# Estimates from a network trained on simulations for real and hypothetical materials

ML-r²SCAN run on Ge(110)–ScAs interface finished: interfacial energy σ = 0.82 J m-2
ML-r²SCAN run on InAlAs2(110)–NbS interface finished: interfacial energy σ = 0.23 J m-2